The following values are all machine-learning estimates of the named functional's results, rather than calculations or measurements. Some random noise has been added.

ML-r2SCAN | interstitial Na at the interface between amorphous Al2Hf2O7 and Si(001) (remark: an idealized interface; a learned potential made the glass) | interface segregation energy | about -3.33 eV
Question: For the 1NN complex of vanadium at an interstitial site with the Zr interstitial in germanium, what is the pairing energy (isolated neutral defects minus neutral pair, positive if bound) in ML-HSE06? Answer: 1.3 eV.
With exchange and correlation described by ML-HSE06, the cluster binding energy (isolated neutral vacancy and dopants minus the neutral cluster) for a dopant-vacancy complex of composition BiZnV in Si is 3.8 eV.
If you need the pair binding energy (energy of the isolated neutral defects minus that of the neutral pair) for Sn occupying one Ga site as a nearest neighbour of Br at a site normally held by As in InGaAs2 (P-4m2), ML-HSE06 gives 0.3 eV.
For the binding energy (cost of moving the two defects far apart, all species neutral) for Sb at a site normally held by O immediately neighbouring the Mo interstitial in Cu2O, the ML-HSE06 value is about 2.1 eV.
Result for Cl at an interstitial site added to a vacancy decorated with two Be on adjacent substitutional sites in Si (Fd-3m), ML-HSE06 level, incremental binding energy (separate cluster and interstitial minus the combined complex, all neutral): 5.00 eV.
Here the interfacial work of separation (both surfaces relaxed, impurity retained by the one that binds it more strongly) for a film of CoAl(110) on tungsten carbide-type TaN(10-10) with S at 0.14 monolayer coverage at the interface (remark: not checked against measurements) is given by ML-r2SCAN as about 0.1 J/m2.
For one Cr atom in an interstitial position at the buried interface of Zn-covered Ge(001) (remark: an idealized interface), the segregation energy (best interface site versus semiconductor bulk, negative values favour pile-up) at the ML-r2SCAN level of theory is -1.8 eV.
